SeTe (space group P1), As replacing Se; ML-r²SCAN+rVV10 with HSE06 band edges (remark: further charges may be stable); charge-state transition level (0/-) referenced to the VBM 0.1 eV
GaSe2 (space group P1), Se vacancy; ML-DD-RSH-CAM (remark: further charges may be stable); charge-state transition level (0/-) referenced to the VBM 1.4 eV
AgAlCd2S4 (space group I-42m), P replacing S; ML-HSE (remark: further charges may be stable); charge-state transition level (0/-) referenced to the VBM 1.2 eV
yttrium tantalate (YTaO4) (space group C2/c), Ti replacing Ta; ML-r²SCAN with HSE06 band edges (remark: further charges may be stable); charge-state transition level (0/-) referenced to the VBM 1.0 eV
CsGeKSe3 (space group C2/m), Ge vacancy; ML-HSE (remark: further charges may be stable); charge-state transition level (0/-) referenced to the VBM 1.8 eV
AgHfS4Sc (space group Imma), S vacancy; ML-r²SCAN with HSE06 band edges (remark: further charges may be stable); charge-state transition level (0/-) referenced to the VBM 1.7 eV
S4TcW (space group Cmm2), Cu interstitial defect; ML-r²SCAN+rVV10 with HSE06 band edges (remark: further charges may be stable); charge-state transition level (0/-) referenced to the VBM 1.4 eV
InRbS2 (space group I-42d), Co replacing In; ML-HSE (remark: further charges may be stable); charge-state transition level (0/-) referenced to the VBM 1.1 eV